Estimates, from a fitted model

# ML-estimated atomic volume [Å³]; ML-estimated enthalpy of formation [eV/atom]
PuMg$_2$Al$_4$Si$_5$ is 18.85, -0.25
K$_6$U$_7$Mo$_5$O$_{39}$ is 16.96, -2.7
UPt$_2$Ge$_2$ is 18.24, -0.72
RbNp2Ti2BiO11 is 14.40, -2.9
ThAl4Ni (P-62m) is 18.20, -0.54
URbP2H2CO8 is 13.76, -2.3
ThCr$_4$O$_8$ is 10.70, -2.8
ThNi$_3$ (P6$_3$/mmc, #194) is 15.45, -0.40
Ba3UMnRuO9 is 14.39, -2.8
K$_2$UIn$_3$S$_6$ (Fmmm, #69) is 26.8, -1.2
PaCl$_{4.75}$F$_{0.25}$ is 30.1, -2.1
CsU$_2$Se$_6$ is 29.0, -1.3
TiU$_2$ is 19.53, -0.11
Th$_2$Mn$_3$Ge (P6$_3$/mmc, #194) is 20.0, -0.40